Predictions of a model fitted to DFT for known or invented materials:

When Au3AgSiS7 in P63 is calculated with ML-DFT (r2SCAN), the electron effective mass along the c axis is 0.6 m_e.

We ran ML-DFT (r2SCAN) on La2VCuAs2O2 in P-4m2 and found that its slope of ln(magnetic moment) vs. ln(volume) is 0.5.

When Sc₄MgCu₅ in P4/mmm is calculated with ML-DFT (r2SCAN), the asymptotic Curie temperature is 114 K.

When tetragonal TeO₂ (110) on a cubic GaAs (111)B substrate, coincidence cell 3 is calculated with ML-r2SCAN+rVV10, the interface dipole barrier is -0.8 eV.

We ran ML-DFT (r2SCAN) on Ba₂NiRhZn₆ in R3̄m and found that its estimated E_gap with SO coupling is 0.0 eV.

We ran ML-DFT (r2SCAN) on Y₂TaN₃ in Immm and found that its absorptive part of the interband relative permittivity at 1 eV is 15.

We ran ML-DFT (r2SCAN) on TiNiGe in Pnma and found that its F_vib(298 K) is 1 meV per atom.

When Mg3MnTe4 in P-4m2 is calculated with ML-DFT (r2SCAN), the highest figure of merit for piezoelectric energy harvesting is 0.3 GPa.